Machine-learning estimates, not calculations

estimated r²SCAN+rVV10 predicts that Pt(111) on top of scheelite-structured BaWO4(101) (remark: this method failed a lab check: a work of adhesion's change between two substrates) has a work of separation W_sep of 0.63 J m-2. estimated r²SCAN+rVV10 gives monoclinic TaSb2(20-1) on top of tetragonal GeO2(100) (remark: this method failed a lab check: work of separation) a work of separation W_sep of 0.29 J m-2. estimated r²SCAN+rVV10 gives ζ-Fe2N-type W2C(010) on top of cubic antiperovskite Sr3BiN(110) (remark: this method failed a lab check: work of separation) a work of separation W_sep of 2.05 J m-2. estimated r²SCAN+rVV10 predicts that P6/mmm YGa2(11-20) on I4/mmm Pt2Si(101) has a work of separation W_sep of 3.04 J m-2. estimated r²SCAN+rVV10 gives tetragonal TiAlN2(001) [rock salt (100)] on top of α-GaGeTe(0001) (remark: this method failed a lab check: work of separation) a work of separation W_sep of 0.77 J m-2. estimated r²SCAN+rVV10 predicts that Au(111) on top of scheelite-structured HfGeO4(112) (remark: this method failed a lab check: a work of adhesion's change between two substrates) has a work of separation W_sep of 0.88 J m-2. estimated r²SCAN+rVV10 predicts that P63/mmc Nb2AlC(0001) on Pm-3m ErMg(100) has a work of separation W_sep of 3.15 J m-2. estimated r²SCAN+rVV10 gives tetragonal Ta5Si3(110) on top of B2 TbZn(100) a work of separation W_sep of 3.59 J m-2. estimated r²SCAN+rVV10 gives cubic ScAl3(110) on top of cubic Ca(100) a work of separation W_sep of 1.83 J m-2. estimated r²SCAN+rVV10 predicts that monoclinic TaAs2(20-1) on top of cubic RbBr(100) (remark: this method failed a lab check: work of separation) has a work of separation W_sep of 0.32 J m-2. estimated r²SCAN+rVV10 gives bct In(101) on top of cubic K2PdCl6(111) (remark: this method failed a lab check: work of separation) a work of separation W_sep of 0.68 J m-2. estimated r²SCAN+rVV10 gives tetragonal Hf2Si(101) on top of cubic PbSe(100) (remark: this method failed a lab check: work of separation) a work of separation W_sep of 1.91 J m-2. estimated r²SCAN+rVV10 gives Zr(0001) on top of CrB-structured NbB(111) (remark: this method has passed no lab check, and failed one on pairs that react) a work of separation W_sep of 4.53 J m-2. estimated r²SCAN+rVV10 predicts that cubic HfRu(110) on top of orthorhombic RuSb2(010) (remark: this method failed a lab check: work of separation) has a work of separation W_sep of 2.49 J m-2. estimated r²SCAN+rVV10 gives hexagonal C(0001) on top of orthorhombic FeAl6(001) a work of separation W_sep of 0.37 J m-2. estimated r²SCAN+rVV10 gives C15 PrPt2(110) on top of hexagonal NbB2(0001) a work of separation W_sep of 4.26 J m-2. estimated r²SCAN+rVV10 gives Fd-3m ZnGa2O4(110) on Pnma SrHfO3(001) a work of separation W_sep of 2.78 J m-2. estimated r²SCAN+rVV10 gives cubic BaZrO3(110) on top of orthorhombic Si2CN4(100) a work of separation W_sep of 1.67 J m-2. estimated r²SCAN+rVV10 predicts that Pa-3 PdSb2(110) on Pm-3m TmTl(110) has a work of separation W_sep of 2.25 J m-2. estimated r²SCAN+rVV10 predicts that P63/mmc Be(0001) on Im-3m W(100) has a work of separation W_sep of 4.57 J m-2. estimated r²SCAN+rVV10 predicts that Fm-3m HfN(100) on P63/mmc Os(10-10) has a work of separation W_sep of 4.11 J m-2. estimated r²SCAN+rVV10 gives Rh(001) on top of Ti-terminated 312 MAX-structured Ti3AlC2(0001) (remark: this method has passed no lab check, and failed one on pairs that react) a work of separation W_sep of 6.29 J m-2. estimated r²SCAN+rVV10 gives orthorhombic TiGe2(010) on top of D0a Cu3Al(001) a work of separation W_sep of 2.27 J m-2. estimated r²SCAN+rVV10 predicts that cubic LaH2(111) on top of rhombohedral RbErS2(0001) (remark: this method failed a lab check: work of separation) has a work of separation W_sep of 0.2 J m-2.